Estimates only: a machine-learned model predicted what each named method would give, and no value below is a calculation or measurement. Some random noise has been added.

Next is a complex of a Li interstitial and a Sc interstitial in cubic diamond (C), where ML-predicted HSE puts the E_bind for neutral pair from neutral constituents (energy cost of separating the pair) at about 3.17 eV.
Estimated impurity-modified work of separation for Cd(0001)/B-terminated aluminium diboride-type ScB2(11-21) with an amount of carbon equivalent to 0.64 ML between film and substrate (remark: this method has passed no lab check, and failed one on pairs that react) (ML-predicted r²SCAN+rVV10): 0.4 J/m^2.
With exchange and correlation described by ML-predicted HSE, the sequential binding energy (energy with which the preformed neutral cluster holds one further neutral interstitial) for a monovacancy with one B substituted in its first shell in diamond cubic Si (Fd-3m) after capturing the zinc interstitial is 5.0 eV.
Q: What is the ML-predicted HSE binding energy (positive if they attract) (between neutral defects) for a B_Ge-Hf_i pair in Ge? A: about 1.08 eV.
The value we adopt for the ML-predicted HSE binding energy (positive if they attract) (between neutral defects) of C on Si's site next to interstitial Zn in HfSiO4 (I41/amd) is 2.37 eV.
The table lists the ML-predicted HSE total neutral-cluster binding energy for a complex of one vacancy and three C and one B on adjoining lattice sites in germanium as 0.4 eV.
Property: interfacial segregation energy (energy at the preferred interface site, taking the semiconductor interior as zero); system: a single chlorine interstitial where amorphous Ti0.8Si0.2O2 meets SiGe(001) (remark: an idealized interface; a learned potential made the glass); ML-predicted r²SCAN value: -2.23 eV.
With ML-predicted r²SCAN, the bulk-to-interface segregation energy for the Zn_Si substitutional defect at the interface of Si(110) with an overlayer of Hf (remark: an idealized interface) is -1.9 eV.
Modelling the complex formed by silver in an interstitial position and molybdenum in an interstitial position in α-SnO (P4/nmm) with ML-predicted HSE, one finds that the complex binding energy (neutral defects, positive if bound) is about 0.08 eV.
Note that the ML-predicted r²SCAN relaxed work of separation for anti-rutile-type Ti2N(101) covered first with a sheet density of 8.2e14 carbon atoms per cm² and then with Ag(001) (remark: not checked against measurements) is about 1.1 J/m^2.
Estimated bulk-to-interface transfer energy (dopant energy at the best interface site minus that in the semiconductor) for a single scandium interstitial at the VSi2 (CrSi2 type)/Si(110) interface (remark: an idealized interface) (ML-predicted r²SCAN): -2.6 eV.
The ML-predicted r²SCAN value of the bulk-to-interface transfer energy (dopant energy at the best interface site minus that in the semiconductor) for interstitial molybdenum at the interface between Hf3Ge2 and Si(001) (remark: an idealized interface) is -2.4 eV.
If you need the binding energy of the complex (isolated defects minus complex) for neutral pair from neutral constituents for a vacancy of Ce next to As on O's site in ceria (CeO2) (Fm-3m), ML-predicted HSE gives about 5.1 eV.
Within the ML-predicted r²SCAN approximation, the relaxed separation energy per unit area for the Os(0001)/GeO2(110) (rutile type) junction incorporating a sheet density of 7.0e14 fluorine atoms per cm² (remark: not checked against measurements) takes the value 0.8 J/m^2.
